Estimated by a model fitted to DFT

formula & symmetry & system & method & result \\
\hline
SiC & F-43m & mobile interstitial Hf in the +1 charge state, 3C & surrogate HSE06 & hopping barrier for long-range diffusion 1.86 eV \\
β-Si3N4 & - & complex of Hf substituting for Si and a Cr interstitial & ML-estimated HSE06 & pair binding energy (Hf_Si(-1) + Cr_i(0) → Hf_Si–Cr_i(-1)) 1.27 eV \\